Estimates, from a fitted model

Each compound, then its ML-estimated energy gap [electron volts]
Mg₂Ge₀.₉Si₀.₁ | 0.70
AgIn₀.₉Sn₀.₁O₂ | 2.99
CrSn0.1Si0.9S3 | 1.36
Tl₂Ag₂SnO₄ | 2.14
Ga₆PbS₁₀ | 2.93
BaSrZnTeO₆ | 3.92
GaF₁.₈Cl₁.₂ (R3̄, No. 148) | 6.23
CaLaAgS₃ | 2.74